Calculated results with some random noise added

approximate HSE06 run on monoclinic HfO2 (P21/c), La substituting for Hf next to In occupying one Hf site (remark: the host may rearrange around In_Hf–La_Hf(+2); the host may rearrange around In_Hf–La_Hf(+1); a lower state of In_Hf–La_Hf(+1) may be missing) finished: +2/+1 level, VBM-referenced = 0.44 eV
approximate HSE06 run on diamond cubic Si (Fd-3m), Ga at a site normally held by Si immediately neighbouring Au substituting for Si finished: thermodynamic charge transition level (-1/-2) from the valence band = 1.23 eV